These calculated values have been blurred a little, so none is exact.

Within approximate HSE06, the transition level above valence band (+2/+1) for the Mg–Y complex (Mg_{Zr}–Y_{Zr}) in m-zirconium dioxide (remark: the host may rearrange around Mg_Zr–Y_Zr(+2); the host may rearrange around Mg_Zr–Y_Zr(+1)) comes to about 0.50 eV.
In approximate r²SCAN, the transition level above valence band (-1/-2) associated with the Mg–C complex (Mg_{Si}–C_{i}) in 4H-silicon carbide (remark: Mg_Si–C_i can rearrange into a lower defect) is about 2.69 eV.
The short answer is that the approximate r²SCAN transition level above valence band (+2/+1) for the Si–O complex (Si_{Hf}–O_{i}) in polar orthorhombic hafnia (Pca21) is 0.0 eV.
Within the approximate HSE06 approximation, the transition level above valence band (+1/0) for the B–Ga complex (B_{Ga}–Ga_{As}) in ZB gallium(III) arsenide (remark: B_Ga–Ga_As can rearrange into a lower defect) takes the value -0.06 eV.
Based on approximate HSE06, the transition level above valence band (0/-2) for the Li–S complex (Li_{Ga}–S_{O}) in monoclinic gallium(III) oxide is estimated at 2.63 eV.
Method: approximate HSE06; property: transition level above valence band (+1/0); structure: the Be–Be complex (Be_{C}–Be_{C}) in diamond (carbon); value: about 0.25 eV.
The value we adopt for the approximate HSE06 transition level above valence band (0/-1) of the Ga–Ga complex (Ga_{Sn}–Ga_{Sn}) in rutile stannic oxide is about 0.37 eV.
For a system consisting of the N–H complex (N_{O}–H_{i}) in cubic indium(III) oxide, the approximate PBE0 transition level above valence band (+3/0) is 1.33 eV.
With exchange and correlation described by approximate HSE06, the transition level above valence band (-1/-3) for the Ga–O complex (Ga_{As}–O_{As}) in cubic gallium(III) arsenide (remark: the host may rearrange around Ga_As–O_As(-3); at or just beyond a band edge in HSE06) is about 1.03 eV.
